Estimates from a network trained on simulations for possibly hypothetical materials

Within ML-r²SCAN+U, ordered FeSn$_{0.5}$Ge$_{1.5}$O$_4$ in #74 is found to have a hole effective mass m$_h$* of 3.12 mₑ.
Within ML-r²SCAN+rVV10, CCl3F in Pbca is found to have a hole effective mass m$_h$* of 7.0 mₑ.
Li$_3$SrReN$_3$ in #148 was studied in ML-r2SCAN, where its hole effective mass m$_h$* equals 2.30 mₑ.
CsHf6(CN2)2F21 in C2/m was studied in ML-r2SCAN, where its hole effective mass m$_h$* equals 14.6 mₑ.
Within ML-r2SCAN, Cs2Mg2Si2Mo4O19 in P42nm is found to have a hole effective mass m$_h$* of 6.1 mₑ.
Within ML-r2SCAN, Sr$_5$Na$_2$F$_{12}$ in #4 is found to have a hole effective mass m$_h$* of 20.8 mₑ.
Within ML-r²SCAN+rVV10, C$_8$H$_{12}$MgN$_2$O$_8$ in #15 is found to have a hole effective mass m$_h$* of 7.2 mₑ.
Within ML-r2SCAN, KRhTe$_2$ in #166 is found to have a hole effective mass m$_h$* of 0.99 mₑ.
GeInAlF$_6$ in #149 was studied in ML-r2SCAN, where its hole effective mass m$_h$* equals 2.50 mₑ.
In$_2$Ir$_3$I$_{10}$Cl$_5$ in #12 was studied in ML-r²SCAN+rVV10, where its hole effective mass m$_h$* equals 2.22 mₑ.
Within ML-r2SCAN, Sc$_8$Si$_5$ON$_{14}$ in #2 is found to have a hole effective mass m$_h$* of 1.65 mₑ.
Ba2HoNbO6 in P21/c was studied in ML-r2SCAN, where its hole effective mass m$_h$* equals 3.8 mₑ.
Within ML-r²SCAN+rVV10, C$_8$H$_4$Ge$_2$ in #31 is found to have a hole effective mass m$_h$* of 1.98 mₑ.
B$_{11}$C$_{12}$N$_9$ in #42 was studied in ML-r2SCAN, where its hole effective mass m$_h$* equals 0.48 mₑ.
Within ML-r2SCAN, LiPu$_2$NpTl$_2$V$_6$O$_{24}$ in #7 is found to have a hole effective mass m$_h$* of 23.2 mₑ.
Within ML-r2SCAN, Ba$_8$Ga$_6$Sb$_6$MoSO$_{24}$ in #217 is found to have a hole effective mass m$_h$* of 13.8 mₑ.